# Values estimated by a neural network for materials that may not exist

formula & symmetry & functional & result \\
\hline
tetragonal Ho$_{2}$Cu$_{2}$Ga & P4/mbm, no. 127 & ML-r²SCAN & modulus of elasticity in shear 31.9 GPa \\
K3Sc3Ir12AuO25 & P-3m1 & ML-r²SCAN & compression modulus 91 GPa \\